# A fitted model's guesses for known or invented materials (not calculations)

Crystal  Symmetry  Case  Functional  Remark  Result
amorphous Mg51Si36Sr13 oxide  -  -  ML-r²SCAN  a learned potential made the glass  predicted bandgap with tail states 4.2 eV
niobium carbide (100)/zinc telluride (110) interface, fit 2  -  -  ML-r2SCAN+rVV10 with HSE06 band edges  this method failed a lab check  φ_Bn 1.2 eV
HfIr3 contact on zinc oxide (10-10)  -  -  ML-r2SCAN with HSE06 band edges  this method failed a lab check  φ_Bn -0.2 eV
amorphous Ge50As22Te13Se15  -  -  ML-r²SCAN  a learned potential made the glass  ε_s 23
LiPt3  P63/mmc  -  ML-r2SCAN, quasi-harmonic to first order  -  α_V/3 at room temperature (r2SCAN) 12 ppm/K
La2InCu(1 1 1)  P4/mmm  -  ML-r²SCAN  -  vacuum work function 3.1 eV
Nb2B3 (010)/zinc gallium selenide (001) interface  -  -  ML-r2SCAN+rVV10 with HSE06 band edges  this method failed a lab check  φ_Bn 1.0 eV
MgTi5Nb4C6N  I4/mmm  -  ML-r²SCAN  -  shear modulus 139 GPa
a-ZrLaON (35.8 at.% Zr, 3.1 at.% La, 30.5 at.% O and 30.5 at.% N)  -  -  ML-r2SCAN with HSE06's shift  a learned potential made the glass; this method failed a lab check  predicted E_g (Tauc) 3.0 eV
Lu5Hf5Ta5As8N12  P1  neutral Hf vacancy, Hf-rich  ML-r²SCAN  -  E_f 6.6 eV
Mg2PtO4(1 0 1)  Imma  -  ML-r2SCAN+rVV10  -  ionization energy 3.8 eV
Pd3Cu(1 1 1)  I4/mmm  -  ML-r²SCAN  -  γ_surf 1.7 J m⁻²
TaPd3 on GaN(000-1)  -  -  ML-r²SCAN  -  specific interface energy γ_i 1.5 J m⁻²
KTaxNb1−xO3 (x = 0.5)/LaGaxSc1−xO3 (x = 0.5) heterostructure, (001) orientation, at the in-plane lattice constant of NdScO3  -  -  an ML model of a dielectric-dependent hybrid + SOC  this method failed a lab check  valence band discontinuity ΔE_v (positive if higher in KTa0.5Nb0.5O3) 0.1 eV
Ca3PdAg2  Cmmm  -  ML-GGA-PBEsol  -  ΔE_f -0.4 eV atom⁻¹
Hf2Ge (101) on tantalum disulfide (0001)  -  -  ML-r2SCAN+rVV10  this method failed a lab check  work of separation 2.2 J m⁻²
Mg2ZnF6  Iba2  -  ML-r²SCAN  -  conduction-band effective mass 0.6 m_e
LiInRh4O8  F-43m  -  ML-HSE  -  electronic dielectric constant 5.7
AgC4O2Br2  P21/c  -  ML-r2SCAN+rVV10  -  m_h* 2.7 m_e
CuZrN2  P21  -  ML-r2SCANh  -  static dielectric constant 29
Zr10IrSb5  I422  -  ML-r²SCAN  -  Drude plasma energy ħΩ_p 2.3 eV
Sc3InTa4O16  P1  -  ML-r2SCAN+rVV10, without spin-orbit coupling, averaged at 300 K, over all directions  -  avg. m_h* 4 m_e
ordered Hg0.25Zn0.75Se  Pmn21  carbon replacing selenium (CSe), at the chemical potential limit most favorable to the defect  ML-r2SCAN+rVV10 with HSE06 band edges  further charges may be stable  E_form (E_F at midgap) 4.7 eV
SrInO4(2 3 1)  I41/a  -  ML-r²SCAN  -  γ_surf 0.6 J m⁻²
Fe2AlB2  Pbam  (100) surface  ML-RPBE  -  DFT-RPBE adsorption energy E_ads of H -0.5 eV
C14H28Al4In2Br14N4  P-1  -  ML-r2SCAN+rVV10  -  predicted E_gap 3.9 eV
amorphous tantalum hafnium zirconium tellurium oxide (Hf/(Ta+Hf+Zr+Te) = 0.21, Zr/(Ta+Hf+Zr+Te) = 0.04, Te/(Ta+Hf+Zr+Te) = 0.03)  -  -  ML-r2SCAN with HSE06's shift  a learned potential made the glass; this method failed a lab check  predicted E_g (Tauc) 4.7 eV
Al3Ir gate electrode on a-Al2O3  -  -  ML-r²SCAN  a learned potential made the glass; this method failed a lab check  effective workfunction Φ_eff 3.7 eV
Fe2Pt8O19  Amm2  -  ML-r2SCAN+U  -  incompressibility 201 GPa
MgPdPt2O6  Cmmm  -  ML-r²SCAN  -  average LTC at room temperature excluding isotope scattering, from r2SCAN Boltzmann transport calculations 32 W/(m K)
Sc2B3Ge(21-30)  P63/mmc  -  ML-r²SCAN  -  vacuum work function 3.7 eV
La  P63/mmc  dilute Sn solute  ML-r²SCAN  -  impurity solution energy relative to its pure element -1.8 eV